Rough figures, taken from calculations and perturbed at random

Compound, Space group, Case, Functional, Remark, Result
bixbyite In₂O₃, -, pair made of a missing In atom and a Zn atom occupying an In lattice site (V_In–Zn_In), approximate HSE, the host may rearrange around Zn_In–v_In(+1); the host may rearrange around Zn_In–v_In(0), donor level (0/+) above Ev 0.33 eV
monoclinic HfO₂, -, pair made of a missing Hf atom and a Nb atom occupying a Hf lattice site (V_Hf–Nb_Hf), approximate HSE, Nb_Hf–v_Hf(-4) may not be converged; Nb_Hf–v_Hf can rearrange into a lower defect; v_Hf(-4) may not be converged, binding energy (positive if bound) for Nb_Hf⁰ + V_Hf⁴⁻ -> (Nb_Hf-V_Hf)⁴⁻ 0.53 eV
α-Al2O3, R-3c, C on Al's site next to C on O's site, approximate HSE, a level of C_Al–C_O may be missing, binding energy (positive if bound) for neutral pair from neutral constituents 4.64 eV
β-Ga₂O₃, -, "interstitial Mn (Mnᵢ) diffusion, triply positive, unpaired electrons: 4", approximate r²SCAN, -, migration energy along [0 1 0] 0.89 eV
beta-Si₃N₄, -, pair made of a Ti atom occupying a Si lattice site and a C atom occupying a N lattice site (Ti_Si–C_N), approximate HSE, -, donor level (0/+) above Ev 1.05 eV
wurtzite AlN, P63mc, Mg on Al's site next to O on N's site, approximate HSE, -, binding energy (positive if bound) for Mg_Al⁻ + O_N⁺ -> (Mg_Al-O_N)⁰ 0.96 eV
zinc-blende GaAs, F-43m, Ga on As's site next to In on Ga's site, approximate HSE, -, binding energy (positive if bound) for EF at the CBM -0.27 eV
4H-SiC, -, pair made of a Ti atom occupying a Si lattice site and a Sc atom occupying a Si lattice site (Ti_Si–Sc_Si), approximate HSE, -, acceptor ionization energy (-/0) 1.19 eV
ordered Hf₀.₅Zr₀.₅O₂, "Pc, #7", "pair made of a N atom occupying an O lattice site and a C atom occupying an O lattice site (N_O–C_O), ordered alloy structure", approximate HSE, a level of C_O–N_O may be missing, transition level (3-/-) above Ev 3.75 eV
low quartz (SiO₂), -, missing Si atom (V_Si), approximate HSE, the host may rearrange around v_Si(-2); v_Si(-3) may not be converged, triple acceptor level (3-/2-) above Ev 4.99 eV
diamond cubic Si, "Fd3̄m, #227", pair made of the Si self-interstitial and substitutional Bi (Siᵢ–Bi_Si), approximate HSE, -, binding energy (positive if bound) for Bi_Si⁺ + Siᵢ²⁺ -> (Bi_Si-Siᵢ)³⁺ -0.7 eV
rhombohedral LaAlO₃, "R3̄c, #167", pair made of a N atom occupying an O lattice site and a F atom occupying an O lattice site (N_O–F_O), approximate HSE, the host may rearrange around F_O–N_O(+3); the host may rearrange around N_O(+2), binding energy (positive if bound) for F_O⁺ + N_O²⁺ -> (F_O-N_O)³⁺ -0.53 eV
cubic diamond (C), -, pair made of substitutional O and substitutional Be (O_C–Be_C), approximate HSE, -, binding energy (positive if bound) for Be_C⁻ + O_C⁰ -> (Be_C-O_C)⁻ 5.09 eV
cubic Y₂O₃, -, pair made of a Zr atom occupying an Y lattice site and a Ca atom occupying an Y lattice site (Zr_Y–Ca_Y), approximate HSE, -, binding energy (positive if bound) for Ca_Y⁻ + Zr_Y⁺ -> (Ca_Y-Zr_Y)⁰ 0.75 eV
wurtzite GaN, "P6₃mc, #186", missing N atom (V_N), approximate HSE, at or just beyond a band edge in HSE06, acceptor level (-/0) below Ec 0.01 eV
zincblende BN, -, "interstitial Br (Brᵢ) diffusion, singly negative", approximate HSE, -, 3D migration barrier 4.45 eV
fluorite-type CaF₂, -, "interstitial Zr (Zrᵢ) diffusion, net charge +4", approximate r²SCAN, "2 of the search's elastic bands or relaxations gave no result, which could hide a lower path; In r2SCAN a form with the displaced host atom further from the guest, or the host further rearranged, lies up to 0.8 eV below the lowest compact form; The r2SCAN search in 324 sites also met a path whose top is at only about 2.4 eV; The lowest form's or the saddle's largest moves, in the smaller cell and then in HSE06, add up to over 0.8 Å, so HSE06's value is less sure", 3D migration barrier 2.53 eV
cubic Sc₂O₃, -, pair made of a missing O atom and a N atom occupying an O lattice site (V_O–N_O), approximate HSE, -, binding energy (positive if bound) for N_O⁰ + V_O²⁺ -> (N_O-V_O)²⁺ -0.23 eV
zincblende Si₀.₅Ge₀.₅, -, "pair made of a Sb atom occupying a Si lattice site and an As atom occupying a Si lattice site (Sb_Si–As_Si), ordered alloy structure", approximate HSE, -, binding energy (positive if bound) for neutral pair from neutral constituents -0.11 eV
cassiterite (SnO₂), -, pair made of a Sb atom occupying a Sn lattice site and an In atom occupying a Sn lattice site (Sb_Sn–In_Sn), approximate HSE, -, donor ionization energy (0/+) 2.55 eV
2H-WSe₂, -, pair made of a missing W atom and a Re atom occupying a W lattice site (V_W–Re_W), approximate HSE, -, acceptor ionization energy (-/0) 0.23 eV
hexagonal GeO₂, -, pair made of an Y atom occupying a Ge lattice site and an Al atom occupying a Ge lattice site (Y_Ge–Al_Ge), approximate HSE, Al_Ge–Y_Ge can rearrange into a lower defect; Y_Ge can rearrange into a lower defect, binding energy (positive if bound) for Al_Ge⁻ + Y_Ge⁰ -> (Al_Ge-Y_Ge)⁻ 0.38 eV
monoclinic ZrO₂, -, pair made of a Sr atom occupying a Zr lattice site and a Si atom occupying a Zr lattice site (Sr_Zr–Si_Zr), approximate HSE, the host may rearrange around Si_Zr–Sr_Zr(0), transition level (2-/0) above Ev 1.85 eV
fcc Ir, -, V_Ir-mediated In_Ir diffusion, approximate r²SCAN, -, 3D migration barrier 2.26 eV
hafnon (HfSiO₄), -, pair made of a Si-on-Hf antisite and a P atom occupying a Si lattice site (Si_Hf–P_Si), approximate HSE, the host may rearrange around Si_Hf(+2), binding energy (positive if bound) for EF at the VBM -0.31 eV